Estimated by a model fitted to DFT

{"compound": "CaCl₂(010) on Cu₂ZnSiTe₄(110)", "method": "ML-predicted r2SCAN+rVV10", "work of separation W_sep [J m-2]": 0.4}
{"compound": "HfB₂(0001) on Ti₂N(210)", "method": "ML-predicted r2SCAN+rVV10", "work of separation W_sep [J m-2]": 6.6}
{"compound": "LaTe(100) on Au(100)", "method": "ML-predicted r2SCAN+rVV10", "work of separation W_sep [J m-2]": 1.9}
{"compound": "Cmcm YSi(001) on P63/mmc PtSn(10-11)", "method": "ML-predicted r2SCAN+rVV10", "work of separation W_sep [J m-2]": 2.9}
{"compound": "F-43m AlSb(111)B on P-3m1 BaMg2Bi2(0001)", "method": "ML-predicted r2SCAN+rVV10", "work of separation W_sep [J m-2]": 1}
{"compound": "Fdd2 Y3Ge5(001) on P63/mmc Ti2GaC(0001)", "method": "ML-predicted r2SCAN+rVV10", "work of separation W_sep [J m-2]": 3.5}
{"compound": "P-3m1 PtSe2(0001) on P63/mmc BaAgSb(0001)", "method": "ML-predicted r2SCAN+rVV10", "remark": "this method failed a lab check: work of separation", "work of separation W_sep [J m-2]": 0.6}
{"compound": "HoMg(100) on NaCl(110)", "method": "ML-predicted r2SCAN+rVV10", "remark": "this method failed a lab check: work of separation", "work of separation W_sep [J m-2]": 0.7}
{"compound": "Fm-3m Al(111) on P63/mmc NiAs(10-10)", "method": "ML-predicted r2SCAN+rVV10", "work of separation W_sep [J m-2]": 1.6}
{"compound": "Cu₃Sn(100) on KLuS₂(101̄4)", "method": "ML-predicted r2SCAN+rVV10", "remark": "this method failed a lab check: work of separation", "work of separation W_sep [J m-2]": 0.5}
{"compound": "TaO₂(101) on Sr₄As₂O(101)", "method": "ML-predicted r2SCAN+rVV10", "remark": "this method failed a lab check: work of separation", "work of separation W_sep [J m-2]": 1.4}
{"compound": "Ir₂Si(001) on Ba₂NF(101̄4)", "method": "ML-predicted r2SCAN+rVV10", "remark": "this method failed a lab check: work of separation", "work of separation W_sep [J m-2]": 2.2}
{"compound": "FePt(001) on LaMg₃(100)", "method": "ML-predicted r2SCAN+rVV10", "work of separation W_sep [J m-2]": 3.2}
{"compound": "CuInTe₂(001) on NaF(100)", "method": "ML-predicted r2SCAN+rVV10", "work of separation W_sep [J m-2]": 0.1}
{"compound": "Pm-3m SrMg(100) on P4mm BaTiO3(100)", "method": "ML-predicted r2SCAN+rVV10", "remark": "this method failed a lab check: work of separation", "work of separation W_sep [J m-2]": 2.8}
{"compound": "Ti₅Te₄(110) on ZnSnF₆(011̄2)", "method": "ML-predicted r2SCAN+rVV10", "remark": "this method failed a lab check: work of separation", "work of separation W_sep [J m-2]": 0.6}